| Crystal | Space group | System | Method | Remark | Result |
|---|---|---|---|---|---|
| SiTeSe glass (atomic ratio Si:Te:Se = 13:23:64) | - | - | ML-r2SCAN+D3 | a learned potential made the glass | estimated gap without tail states 1.45 eV |
| NbO$_2$(100) [I4$_1$/a]/FePO$_4$(10-10) [P3$_1$21] interface | - | - | ML-r2SCAN+rVV10 | this method failed a lab check | work of separation 1.38 J/m² |
| Nb$_2$P$_5$ | I4/mmm, no. 139 | - | ML-r²SCAN | - | formation energy -0.59 eV per atom |
| Pbca ZnAs(010) on I-42d CuGaSe2(110) | - | - | ML-r2SCAN+rVV10 with HSE06 band edges | - | valence offset (film less substrate) 0.37 eV |
| Gd$_3$Cu$_9$Tc$_{12}$MoO$_{38}$ | Im-3, no. 204 | - | ML-r2SCAN+U | - | bulk modulus 228 GPa |
| LaRh$_2$ deposited on GaAs(110) | - | - | ML-r2SCAN with HSE06 band edges | this method failed a lab check | electron barrier 0.59 eV |
| AgScSCl2 | Cmcm | - | ML-r2SCAN+rVV10 | - | shear modulus 16.8 GPa |
| amorphous B$_2$O$_3$/InGaP$_2$ heterojunction | - | - | ML-r2SCAN with hybrid band edges | a learned potential made the glass; this method failed a lab check | electron barrier 4.40 eV |
| SrW4N6 | Pmm2 | - | ML-r2SCAN+rVV10 | - | shear modulus 108 GPa |
| Nb$_4$Ga$_2$CN | P-3m1, no. 164 | - | ML-r²SCAN | - | formation energy -0.71 eV per atom |
| Pu2O2Pd | I4/mmm | - | ML-r²SCAN | - | bulk modulus 108 GPa |
| P63mc CdS(10-10) on P63/mmc Ti2AlC(0001) | - | - | ML-r2SCAN+rVV10 | this method failed a lab check | work of separation 2.98 J/m² |
| Ba$_3$Y$_2$As$_3$P | R3, no. 146 | $\mathrm{Va_{P}}$ center | ML-DD-RSH-CAM | further charges may be stable | transition level above valence band (+1/0) 1.58 eV |
| Ta$_{15.1}$Si$_{12.6}$Hf$_{3.1}$O$_{69.2}$ glass | - | - | ML-r2SCAN with HSE06's shift | a learned potential made the glass; this method failed a lab check | estimated Tauc gap 5.04 eV |
| ZrO$_2$(111) [Fm-3m] covered by ZnTe(110) [F-43m] | - | - | ML-r2SCAN+rVV10 with HSE06 band edges | - | valence offset (film less substrate) 2.93 eV |
| GeSe glass (atomic ratio Ge:Se = 53:47) | - | - | ML-r²SCAN | a learned potential made the glass | static dielectric constant 21.3 |
| GaP$_{0.75}$Sb$_{0.25}$–Si$_{0.4375}$Ge$_{0.5625}$ heterointerface on GaAs(001) | - | - | ML-HSE06 + SOC | this method failed a lab check | hole barrier from the first layer into the second -0.16 eV |
| Zr | P63/mmc | dilute Os solute | ML-r²SCAN | - | heat of solution from its element 0.48 eV |
| Ti$_2$NbSi | P4$_2$/n, no. 86 | (110)-oriented surface | ML-r²SCAN | - | surface energy 2.10 J/m² |
| GaAs(100) [F-43m]/Rb$_2$O(111) [Fm-3m] interface | - | - | ML-r2SCAN+rVV10 | this method failed a lab check | work of separation 0.72 J/m² |
| NaLaSe$_2$ | R-3m, no. 166 | - | ML-r²SCAN | - | shear modulus 21.8 GPa |
| SrLa2ZnTe5 | I4/mcm | neutral Te vacancy, Te-rich | ML-r2SCAN+rVV10 | - | formation energy 2.09 eV |
| C$_5$H$_3$N$_3$O$_5$ | Pna2$_1$, no. 33 | (010)-oriented surface, from the bulk band edges | ML-HSE | - | ionization energy 7.72 eV |
| AgGeSbSe glass (atomic ratio Ag:Ge:Sb:Se = 6:12:15:67) | - | - | ML-r2SCAN with HSE06's shift | a learned potential made the glass; this method failed a lab check | estimated Tauc gap 1.35 eV |
| LuY$_3$O$_6$ | C2, no. 5 | $\mathrm{In_{Lu}}$ center | ML-r2SCAN with HSE06 band edges | further charges may be stable | transition level above valence band (0/-1) 4.96 eV |
| Zr$_6$In$_9$P$_3$Rh$_2$Se$_8$ | Amm2, no. 38 | - | ML-r²SCAN | - | shear modulus 34.9 GPa |
| ScTa$_9$CrGa$_3$N$_8$ | P3m1, no. 156 | - | ML-r²SCAN | - | shear modulus 145 GPa |
| MoSe$_2$(0001) [P6$_3$/mmc] covered by Ga$_2$AsP(100) [P-4m2] [zincblende (110)] | - | - | ML-r2SCAN+rVV10 with HSE06 band edges | - | valence offset (film less substrate) 0.05 eV |
| bilayer of Mg$_3$Ge$_4$O$_{10}$(OK)$_2$ | - | - | ML-r2SCAN+rVV10 | this method failed a lab check | work of separation 0.331 J/m² |
| Fr$_2$CuNbS$_4$ | Fddd, no. 70 | at a temperature of 300 K | ML-r2SCAN+rVV10 | - | isotopically pure lattice thermal conductivity 0.85 W/(m K) |
| Gd2CaO4 | C2/m | - | ML-r2SCAN+U, with HSE06's ε∞ | - | static dielectric constant 18.9 |
| PbY$_2$SnO$_6$ | R3, no. 146 | - | ML-r²SCAN | - | static dielectric constant 20.1 |